# Machine-learning estimates for real and hypothetical materials (not calculations)

ML-r2SCAN+rVV10 gives amorphous Nb51H49 at 2.182 g/cm³ (remark: a learned potential made the glass) a ΔEf of 0.0 eV atom⁻¹. ML-r2SCAN+rVV10 predicts that amorphous hafnium magnesium oxide (Mg/(Hf+Mg) = 0.28) (remark: a learned potential made the glass) has a ΔEf of -3.6 eV atom⁻¹. ML-r2SCAN+rVV10 predicts that amorphous ZrAlHfON (21 at.% Zr, 13.6 at.% Al, 9.2 at.% Hf, 7.3 at.% O and 48.9 at.% N) (remark: a learned potential made the glass) has a ΔEf of -1.9 eV atom⁻¹. ML-r²SCAN gives amorphous Fe-Co-Al-B (32 at.% Co, 18 at.% Al and 8 at.% B, balance Fe) (remark: a learned potential made the glass) a ΔEf of 0.0 eV atom⁻¹. ML-r2SCAN+rVV10 predicts that amorphous Si0.16C0.84:H (19 at.% H, 2.051 g/cc) (remark: a learned potential made the glass) has a ΔEf of 0.4 eV atom⁻¹. ML-r2SCAN+rVV10 predicts that amorphous zirconium yttrium silicon oxide (Y/(Zr+Y+Si) = 0.24, Si/(Zr+Y+Si) = 0.05) (remark: a learned potential made the glass) has a ΔEf of -3.7 eV atom⁻¹. ML-r2SCAN+rVV10 gives amorphous Ge-N-Mo-O (31 at.% N, 13 at.% Mo and 7 at.% O, balance Ge, 2.644 g/cc) (remark: a learned potential made the glass) a ΔEf of -0.3 eV atom⁻¹. ML-r2SCAN+rVV10 predicts that amorphous boron magnesium silicon oxide (B0.77Mg0.13Si0.1O1.485) (remark: a learned potential made the glass) has a ΔEf of -2.6 eV atom⁻¹. ML-r2SCAN+rVV10 predicts that amorphous titanium aluminum yttrium oxide (Al/(Ti+Al+Y) = 0.32, Y/(Ti+Al+Y) = 0.07) (remark: a learned potential made the glass) has a ΔEf of -3.3 eV atom⁻¹. ML-r2SCAN+rVV10 predicts that amorphous Ag50S50 (remark: a learned potential made the glass) has a ΔEf of 0.0 eV atom⁻¹. ML-r2SCAN+rVV10 gives amorphous Se-Sb-Mg-In (23 at.% Sb, 11 at.% Mg and 5 at.% In, balance Se) (remark: a learned potential made the glass) a ΔEf of -0.4 eV atom⁻¹. ML-r2SCAN+rVV10 predicts that amorphous AlSiON (28.6 at.% Al, 10.6 at.% Si, 54.1 at.% O and 6.7 at.% N) (remark: a learned potential made the glass) has a ΔEf of -2.9 eV atom⁻¹. ML-r²SCAN gives amorphous Zr60Cu18Ni14Ta8 (remark: a learned potential made the glass) a ΔEf of 0.0 eV atom⁻¹. ML-r²SCAN predicts that amorphous Fe-Ta-B (13 at.% Ta and 6 at.% B, balance Fe) (remark: a learned potential made the glass) has a ΔEf of 0.1 eV atom⁻¹. ML-r2SCAN+rVV10 gives amorphous zinc germanium gallium oxide (Ge/(Zn+Ge+Ga) = 0.37, Ga/(Zn+Ge+Ga) = 0.08) (remark: a learned potential made the glass) a ΔEf of -1.7 eV atom⁻¹. ML-r²SCAN gives amorphous Co-B-Fe (28 at.% B and 15 at.% Fe, balance Co) (remark: a learned potential made the glass) a ΔEf of 0.0 eV atom⁻¹. ML-r2SCAN+rVV10 predicts that amorphous Si-N-H-O (18 at.% N, 16 at.% H and 8 at.% O, balance Si, 2.135 g/cc) (remark: a learned potential made the glass) has a ΔEf of -0.5 eV atom⁻¹. ML-r2SCAN+rVV10 predicts that amorphous IGTO (In:Ga:Sn = 48:29:23) (remark: a learned potential made the glass) has a ΔEf of -1.8 eV atom⁻¹. ML-r2SCAN+rVV10 predicts that amorphous In64Sn24Cu12 oxide (remark: a learned potential made the glass) has a ΔEf of -1.7 eV atom⁻¹. ML-r2SCAN+rVV10 predicts that amorphous Si-Se-Sr-Te (28 at.% Se, 19 at.% Sr and 3 at.% Te, balance Si) (remark: a learned potential made the glass) has a ΔEf of -0.6 eV atom⁻¹. ML-r²SCAN predicts that amorphous Fe-Al-Ga-Mo (10 at.% Al, 9 at.% Ga and 8 at.% Mo, balance Fe) (remark: a learned potential made the glass) has a ΔEf of 0.1 eV atom⁻¹. ML-r2SCAN+rVV10 predicts that amorphous Fe52Bi48 oxide (remark: a learned potential made the glass) has a ΔEf of -1.6 eV atom⁻¹. ML-r2SCAN+rVV10 predicts that amorphous Si53Hf27Al20 oxynitride with 45% N (remark: a learned potential made the glass) has a ΔEf of -2.3 eV atom⁻¹. ML-r2SCAN+rVV10 predicts that amorphous AlZrBON (20.5 at.% Al, 12.6 at.% Zr, 8.8 at.% B, 36 at.% O and 22.1 at.% N) (remark: a learned potential made the glass) has a ΔEf of -2.5 eV atom⁻¹.